A fitted model's guesses:

| formula | symmetry | case | functional | remark | result |
|---|---|---|---|---|---|
| a-Se₆₀As₂₈Zr₁₂ | - | - | ML-r2SCAN meta-GGA | a learned potential made the glass | static dielectric constant ε0 13 |
| LaMnPtO₆ | Pna2₁ | - | ML-r2SCAN meta-GGA | - | formation enthalpy -1.9 eV/atom |
| tetragonal HfO₂(001) grown on Ge₄As₂S₇(0001) (R3̄m) | - | - | ML-r2SCAN+rVV10 | this method failed a lab check | W_sep 0.3 J/m² |
| Cs₃NdMgCl₈ | R3 | - | ML-r2SCAN+rVV10 | - | modulus of elasticity in shear 9 GPa |
| (131)-oriented AgAl₃As₂Se₂ surface | Fmm2 | from the bulk band edges | ML-HSE06 hybrid DFT | - | ionization energy 5.8 eV |
| (110)-oriented TiGeO₄ surface | F4̄3m | from the bulk band edges | ML-r2SCAN meta-GGA | - | ionization energy 9.2 eV |
| BaCaNiF7 | P21/c | - | ML-r2SCAN+U+rVV10 | - | bulk modulus K 66 GPa |
| LaAl0.5Ga0.5O3/Sr0.5Ca0.5Sn0.25Ti0.75O3 on SrTiO3(001) | - | - | an ML model of a dielectric-dependent hybrid + SOC | this method failed a lab check | ΔEc (Sr₀.₅Ca₀.₅Sn₀.₂₅Ti₀.₇₅O₃ relative to LaAl₀.₅Ga₀.₅O₃) -1.8 eV |
| Rb₃NaTh₂S₆ | C2/m | - | ML-HSE06 hybrid DFT | - | predicted band-gap energy 3.8 eV |
| Sr2ZnTa4O9 | P4/mmm | - | ML-r2SCAN, from the Fermi surface | - | mean intraband plasma frequency 2.9 eV |
| ZrRh₃ contact to Si(110), with interfacial S | - | - | ML-r2SCAN with HSE06 band edges | this method failed a lab check | Ec − EF at the interface 0.5 eV |
| Re solute in W at 450 K | - | - | ML-r2SCAN meta-GGA | - | free energy of grain boundary segregation -0.6 eV |